Values estimated by a neural network for real and hypothetical materials (not calculations).

compound & symmetry & case & functional & remark & result \\
\hline
FrK2I3 & P-3m1 & - & ML-r2SCAN+rVV10 & - & predicted electronic band gap 4.26 eV \\
a-Te85Al15 & - & - & ML-r2SCAN+rVV10 & a learned potential made the glass & ΔE_form -0.06 eV/atom \\
AlW6N9 & P-1 & point defect V_N (q = 0), under nitrogen-rich conditions & ML-r2SCAN meta-GGA & - & E_f 2.50 eV \\
Sr2CoMoO6 & P2_1/c & - & ML-r2SCAN+U & - & B0 148 GPa \\
LiCrAs2O7 & P2_1 & - & ML-r2SCAN+U & without LO-TO splitting & top zone-centre optical mode 966 cm-1 \\
SiSeS & P21/c & Fe on Si's site & ML-HSE06 hybrid DFT & further charges may be stable & acceptor level (0/−1) above Ev 0.80 eV \\
ZnSiAs2 & I-42d & Al on Zn's site & ML-HSE06 hybrid DFT & further charges may be stable & donor level (+1/0) above Ev 1.75 eV \\
C(0001) (P6_3/mmc)/SnS2(100) (P4_2/mnm) interface & - & - & ML-r2SCAN+rVV10 with HSE06 band edges & this method failed a lab check & ΦBn -0.05 eV \\
MoSi2(101) covered by Rh(001) & - & - & ML-r2SCAN+rVV10 & this method failed a lab check & W_sep 5.10 J/m² \\
MoRh2Sb3 & Pmc2_1 & - & ML-HSE06 hybrid DFT & - & predicted electronic band gap 0.00 eV \\
interface of SrZrO3 with Sr0.5Ba0.5TiO3, (001) orientation, at the in-plane lattice constant of Ba0.5Sr0.5Hf0.25Sn0.75O3 & - & - & an ML model of a dielectric-dependent hybrid + SOC & this method failed a lab check & valence band step from Ba0.5Sr0.5TiO3 to SrZrO3 -0.90 eV \\
a-S79Ge15As6 & - & - & ML-r2SCAN with HSE06's shift & a learned potential made the glass; this method failed a lab check & predicted Tauc gap 2.43 eV \\
Cs5Mg3Be2Bi5Se15 & P-1 & - & ML-HSE06 hybrid DFT & - & predicted electronic band gap 2.12 eV \\
a-Se57Al19Sb13As11 & - & - & ML-r2SCAN+rVV10 & a learned potential made the glass & ΔE_form -0.50 eV/atom \\
a-ZrO2-GeO2 (38 mol% GeO2, balance ZrO2) & - & - & ML-r2SCAN+rVV10 & a learned potential made the glass & density ρ 5.01 g/cc \\
a-Si45As34Se21 & - & - & ML-r2SCAN+rVV10 & a learned potential made the glass & elastic modulus (E) 44.6 GPa \\
Ba3Mg3Ge2As6 & P2_12_12_1 & - & ML-r2SCAN meta-GGA & - & ε_elec from r2SCAN 9.7 \\
ScPt on CdTe(001) & - & - & ML-r2SCAN meta-GGA & - & interfacial energy 0.29 J/m² \\
Ag3NbTe2S2 & Cmm2 & (010) facet, from the bulk band edges & ML-HSE06 hybrid DFT & - & ionization potential (IP) 4.91 eV \\
Tl in Ag at 850 K & - & - & ML-r2SCAN meta-GGA & - & free energy change per solute atom on segregation from the bulk to grain boundaries -0.23 eV \\
a-ZrO2-Ta2O5-TiO2 (24.8 mol% TiO2 and 24.2 mol% Ta2O5, balance ZrO2) & - & - & ML-r2SCAN with HSE06's shift & a learned potential made the glass; this method failed a lab check & predicted Tauc gap 4.44 eV \\
MgZnAg7Pd3Pt & P-3m1 & (0001) facet & ML-r2SCAN meta-GGA & - & work function φ 4.51 eV \\
Fr2CeS3 & Cmcm & - & ML-r2SCAN+rVV10 & - & valence-band hole effective mass 1.88 m₀ \\
Ge in Cu at 450 K & - & - & ML-r2SCAN meta-GGA & - & free energy change per solute atom on segregation from the bulk to grain boundaries -0.40 eV \\
Rb2Al16GeSO25 & Pc & point defect V_O (q = 0), under oxygen-rich conditions & ML-r2SCAN+U & - & E_f 6.14 eV \\
Pd2S & Pnma & (110) facet & ML-r2SCAN+rVV10 & - & work function φ 5.31 eV \\
Sr3Li2Ca3Bi2 & I4mm & - & ML-DFT (PBEsol) & - & B0 22.8 GPa \\
Cd(0001) on LaScO3(001) (orthorhombic perovskite structure) & - & - & ML-r2SCAN+rVV10 & this method failed a lab check & W_sep 0.68 J/m² \\
Cs2NaAlP2 & Ibam & (010) facet & an ML model of the study of adsorption in HSE06 (starting from r2SCAN's structures) & - & HSE06 adsorption energy of CO -0.21 eV \\
Cs5RbBr6 & C2/m & - & ML-r2SCAN+rVV10 & - & valence-band hole effective mass 4.1 m₀ \\
Ca0.5Pb0.5Zr0.5Hf0.5O3/LaAl0.75Y0.25O3 on SrSnO3(001) & - & - & an ML model of a dielectric-dependent hybrid + SOC & this method failed a lab check & valence band step from LaAl0.75Y0.25O3 to Ca0.5Pb0.5Zr0.5Hf0.5O3 0.95 eV \\
PtCoO2(0001) (R-3m) deposited on AlInP2(100) (P-4m2) [zincblende (110)] & - & - & ML-r2SCAN+rVV10 & this method failed a lab check & W_sep 4.20 J/m² \\